Estimated by a model fitted to DFT

orthorhombic dicobalt silicide (100) with an orthorhombic Zr2Se(110) overlayer by estimated r²SCAN+rVV10 => work of separation 4.76 J/m²
D03 triiron silicide (100) with a trigonal Co2AlSi2(0001) overlayer by estimated r²SCAN+rVV10 => work of separation 4.08 J/m²
R32 Ni3Se2(01-12) on Cmcm LaRh(010) by estimated r²SCAN+rVV10 => work of separation 2.13 J/m²
CsCl-type YbIn(110) with an orthorhombic dimolybdenum carbide (010) overlayer by estimated r²SCAN+rVV10 => work of separation 3.16 J/m²